Surrogate-model predictions

Hf3AlN(001)/NdS(100) interface
functional: ML-predicted r2SCAN+rVV10
work of separation: 1.6 J/m²

Mo(100)/CuInS2(110) interface
functional: ML-predicted r2SCAN+rVV10
remark: this method failed a lab check: work of separation
work of separation: 2.8 J/m²

Cu15Si4(100)/V(100) interface
functional: ML-predicted r2SCAN+rVV10
work of separation: 3.8 J/m²

F-43m NbFeSb(100) on Pbam PbZrO3(001)
functional: ML-predicted r2SCAN+rVV10
work of separation: 1.6 J/m²

HfW2(100)/Ge(100) interface
functional: ML-predicted r2SCAN+rVV10
remark: this method failed a lab check: work of separation
work of separation: 3.8 J/m²

GaF3(10-14)/Pb3O4(100) interface
functional: ML-predicted r2SCAN+rVV10
work of separation: 1 J/m²

Pd(111)/Y2BiO2(101) interface
functional: ML-predicted r2SCAN+rVV10
work of separation: 2 J/m²

P-31c Ti6O(0001) on C2/c Ta6S(001)
functional: ML-predicted r2SCAN+rVV10
work of separation: 4.4 J/m²

NbRuSb(100)/BaZrO3(100) interface
functional: ML-predicted r2SCAN+rVV10
work of separation: 1.4 J/m²

TaNi2(001)/TiP2S6(110) interface
functional: ML-predicted r2SCAN+rVV10
remark: this method failed a lab check: work of separation
work of separation: 2.4 J/m²

I4/mmm Gd2BiO2(101) on Pnma NiGe(101)
functional: ML-predicted r2SCAN+rVV10
work of separation: 1.4 J/m²

CaTe(100)/Ba2Bi2O5(100) interface
functional: ML-predicted r2SCAN+rVV10
work of separation: 0.6 J/m²

I41md TaP(001) on Pm-3m RbCaF3(100)
functional: ML-predicted r2SCAN+rVV10
remark: this method failed a lab check: work of separation
work of separation: 1.1 J/m²

NbAs(001)/NiCl2(0001) interface
functional: ML-predicted r2SCAN+rVV10
remark: this method failed a lab check: work of separation
work of separation: 0.8 J/m²

HfRu(111)/CuAu(110) interface
functional: ML-predicted r2SCAN+rVV10
work of separation: 3.6 J/m²

V3B2(110)/ZnGa2O4(110) interface
functional: ML-predicted r2SCAN+rVV10
remark: this method failed a lab check: work of separation
work of separation: 4.1 J/m²

P6/mmm ThNi2(0001) on Pm-3n W(111)
functional: ML-predicted r2SCAN+rVV10
work of separation: 5.9 J/m²

SiTe2(0001)/BaTe(100) interface
functional: ML-predicted r2SCAN+rVV10
remark: this method failed a lab check: work of separation
work of separation: 0.4 J/m²

Ru(0001)/MnAl(001) interface
functional: ML-predicted r2SCAN+rVV10
work of separation: 4.8 J/m²

P-6m2 WN(0001) on Cmcm YGe3(001)
functional: ML-predicted r2SCAN+rVV10
work of separation: 3.9 J/m²

HgIn(01-12)/Ba2ZnBi2(010) interface
functional: ML-predicted r2SCAN+rVV10
remark: this method failed a lab check: work of separation
work of separation: 0.9 J/m²

TiSi2(010) [Fddd]/V6Si5(110) interface
functional: ML-predicted r2SCAN+rVV10
work of separation: 3.6 J/m²

TaC(100)/V3B2(110) interface
functional: ML-predicted r2SCAN+rVV10
work of separation: 4.8 J/m²

SrSn(001)/CaSnF6(01-12) interface
functional: ML-predicted r2SCAN+rVV10
remark: this method failed a lab check: work of separation
work of separation: 0.8 J/m²

F-43m GaSb(100) on P4/nmm BaHCl(001)
functional: ML-predicted r2SCAN+rVV10
work of separation: 0.4 J/m²

Rh(110)/GaP(111)B interface
functional: ML-predicted r2SCAN+rVV10
remark: this method failed a lab check: work of separation
work of separation: 3.8 J/m²

film of Hf(0001) on S-terminated 211 MAX-type Ti2SC(0001)
functional: ML-predicted r2SCAN+rVV10
remark: this method has passed no lab check, and failed one on pairs that react
work of separation: 3.5 J/m²

Pt(111) on Ta-ended TaN(0001) (ε-TaN structure)
functional: ML-predicted r2SCAN+rVV10
remark: this method has passed no lab check, and failed one on pairs that react
work of separation: 6.4 J/m²

Ni3Sn4(001)/HoS(100) interface
functional: ML-predicted r2SCAN+rVV10
work of separation: 1.5 J/m²

I4/m Zr5Te4(110) on Pnnm NiSb2(010)
functional: ML-predicted r2SCAN+rVV10
work of separation: 1 J/m²

cubic ZnS(110)/SrTiN2(001) interface
functional: ML-predicted r2SCAN+rVV10
work of separation: 0.6 J/m²

Au(100)/FeRh(110) interface
functional: ML-predicted r2SCAN+rVV10
work of separation: 3.5 J/m²